Surrogate-model predictions

formula; space group; case; functional; result
HfZrO4; Pc; Na_Zr-Co_i complex, an ordered alloy; ML-predicted HSE06; binding energy (positive if they attract) (Fermi level at the host's own trapped hole's level) 0.65 eV
C; Fd-3m; Ag replacing a C atom next to B substituting for C; ML-HSE06; charge-conserving binding energy for Ag_C(+1) + B_C(-1) → Ag_C–B_C(0) 2.43 eV
HfO2; Pca21; Lu on Hf's site next to Ti on Hf's site; estimated HSE06; Fermi-level-dependent binding energy at the host's own trapped hole's level 0.05 eV
4H-SiC; -; Ca_C bound to a nearest-neighbour C vacancy in charge state +2; ML-predicted HSE06; migration barrier 4.74 eV